Estimates, from a fitted model

Columns: ML-estimated Debye temperature [K]; ML-estimated hardness [GPa]; ML-estimated bulk modulus B [GPa]; ML-estimated volume per atom [Å³]; ML-estimated room-temperature thermal conductivity [W/(m K)]
CeSi2BMo2 | 409 10.0 153 15.95 7.0
Pb0.33Bi0.67 [#194] | 108 0.54 40.1 31.9 9.2
CsAsCS | 127 1.29 12.8 30.1 1.20
Na2Ga2Si3Ge | 322 3.82 44.6 21.3 2.70
Al13Cd | 406 1.87 73 17.39 101
CaBe2Sb2 | 320 4.23 57 21.7 7.3
BaCd1.2Zn0.8P2 | 286 3.63 56 23.9 2.42
PdCrSe | 205 2.90 91 16.87 2.00
VSiRu2 | 487 11.5 264 12.84 20.5
OsSc | 314 3.70 183 16.53 75
NbCo2As | 333 7.9 196 12.94 9.2
GaNd6S2 | 223 2.82 58 27.4 2.56
Hf1.04Mn1.007W0.053P0.9 | 403 10.2 163 14.65 7.4
NdCoAs4 | 337 6.0 102 19.16 5.2
Dy0.8Er0.2Pd2Sn | 231 3.52 114 19.03 10.3
Rh2Se3 | 302 5.2 119 17.83 3.99